Estimated by a model fitted to DFT

P63mc BeO(10-10) on P63/mmc LaSeF(10-12)
functional: surrogate r2SCAN+rVV10
interfacial work of separation: 1.14 J/m^2

Pm-3m SrTiO3(110) on P-4m2 Ga2AsP(112) [zincblende (110)]
functional: surrogate r2SCAN+rVV10
interfacial work of separation: 1.24 J/m^2

P63/mmc Ti3Al(0001) on P-3m1 Hf2N2S(0001)
functional: surrogate r2SCAN+rVV10
remark: this method failed a lab check: work of separation
interfacial work of separation: 3.03 J/m^2

MoO2(101) [P42/mnm]/Cu(100) [Fm-3m] interface
functional: surrogate r2SCAN+rVV10
interfacial work of separation: 1.88 J/m^2

F-43m CdS(111)A on R-3m RbErS2(0001)
functional: surrogate r2SCAN+rVV10
interfacial work of separation: 0.32 J/m^2

Fm-3m Co2MnSi(110) on P4/mmm MnPt(110)
functional: surrogate r2SCAN+rVV10
interfacial work of separation: 3.82 J/m^2

NbAs2(001) [C2/m]/SrSn(001) [Cmcm] interface
functional: surrogate r2SCAN+rVV10
interfacial work of separation: 1.8 J/m^2

I4/mmm WSi2(110) on R-3m SnSb2Te4(0001)
functional: surrogate r2SCAN+rVV10
remark: this method failed a lab check: work of separation
interfacial work of separation: 1.55 J/m^2

SrAu2O4(112) [I41/a]/CdSe(10-10) [P63mc] interface
functional: surrogate r2SCAN+rVV10
interfacial work of separation: 1.08 J/m^2

TaMoN(001) [P4/nmm]/BaCu2S2(001) [Pnma] interface
functional: surrogate r2SCAN+rVV10
remark: this method failed a lab check: work of separation
interfacial work of separation: 1.5 J/m^2

Si3Ge(210) [P-4m2] [diamond structure (310)]/InVO4(001) [Cmcm] interface
functional: surrogate r2SCAN+rVV10
interfacial work of separation: 2.37 J/m^2

Fe3Al(100) [Fm-3m]/InP(100) [F-43m] interface
functional: surrogate r2SCAN+rVV10
remark: this method failed a lab check: work of separation
interfacial work of separation: 3.07 J/m^2

Co2B(211) [I4/mcm]/Ti5Al2C3(0001) [R-3m] interface
functional: surrogate r2SCAN+rVV10
interfacial work of separation: 5.27 J/m^2

AlNbO4(110) [C2/m]/LaAlO3(10-14) [R-3c] interface
functional: surrogate r2SCAN+rVV10
interfacial work of separation: 1.89 J/m^2

BaAg2(112) [Imma]/Sn(110) [I41/amd] interface
functional: surrogate r2SCAN+rVV10
interfacial work of separation: 1.43 J/m^2

ScB2(11-20) [P6/mmm]/Y2MoO6(100) [C2/c] interface
functional: surrogate r2SCAN+rVV10
remark: this method failed a lab check: work of separation
interfacial work of separation: 2.53 J/m^2

AlNbO4(110) [C2/m]/Cu2O(110) [Pn-3m] interface
functional: surrogate r2SCAN+rVV10
interfacial work of separation: 1.1 J/m^2

Pbam Ru5Si3(010) on Pm-3m ScRh3(100)
functional: surrogate r2SCAN+rVV10
interfacial work of separation: 4.35 J/m^2

SrF2(110) [Fm-3m]/Ca3WO6(10-1) [P21/c] interface
functional: surrogate r2SCAN+rVV10
interfacial work of separation: 1.11 J/m^2

Ag(110) [Fm-3m]/Si2CN4(100) [Aea2] interface
functional: surrogate r2SCAN+rVV10
remark: this method failed a lab check: work of separation
interfacial work of separation: 0.89 J/m^2

P-4m2 CdZnTe2(001) [zincblende (100)] on P63/mmc BN(0001)
functional: surrogate r2SCAN+rVV10
interfacial work of separation: 0.25 J/m^2

Nb5Se4(110) [I4/m]/HfO2(001) [P42/nmc] interface
functional: surrogate r2SCAN+rVV10
remark: this method failed a lab check: work of separation
interfacial work of separation: 1.13 J/m^2

P-31c Ti3O(0001) on Fddd TiGe2(010)
functional: surrogate r2SCAN+rVV10
interfacial work of separation: 3.88 J/m^2